Estimates for ideal, clean interfaces

* cubic NiAl(110)/cubic CoO(100): surrogate r2SCAN+rVV10 (remark: this method failed a lab check: work of separation) work of separation 1.4 J/m²
* Al3Sc(111) on V2C(110) (ζ-Fe2N structure): surrogate r2SCAN+rVV10 (remark: this method has passed no lab check, and failed one on pairs that react) work of separation 3.3 J/m²
* La(111) on PtSi(011) (MnP structure): surrogate r2SCAN+rVV10 (remark: this method has passed no lab check, and failed one on pairs that react) work of separation 3.2 J/m²
* CuAu(101)–PtSi(210) interface: surrogate r2SCAN+rVV10 (remark: this method has passed no lab check, and failed one on pairs that react) work of separation 2.4 J/m²
* Fm-3m K2O(111) on F-43m GaP(110): surrogate r2SCAN+rVV10 work of separation 0.4 J/m²
* orthorhombic CoB(001)/hexagonal WB2(10-12): surrogate r2SCAN+rVV10 work of separation 4.1 J/m²
* Fm-3m TiN(100) on P4/mmm FePt(100): surrogate r2SCAN+rVV10 work of separation 2.6 J/m²
* ε-Cu15Si4(100)/tetragonal AuI(001): surrogate r2SCAN+rVV10 (remark: this method failed a lab check: work of separation) work of separation 0.6 J/m²
* cubic Mo3Ge(100)/cubic VH2(111): surrogate r2SCAN+rVV10 work of separation 3 J/m²
* L12 NbRh3(100)/tetragonal Ta2Se(001): surrogate r2SCAN+rVV10 work of separation 1.7 J/m²
* orthorhombic SrSn(001)/rhombohedral RbTbSe2(10-14): surrogate r2SCAN+rVV10 (remark: this method failed a lab check: work of separation) work of separation 0.5 J/m²
* P4/mbm YB4(001) on Fm-3m NaI(100): surrogate r2SCAN+rVV10 (remark: this method failed a lab check: work of separation) work of separation 0.9 J/m²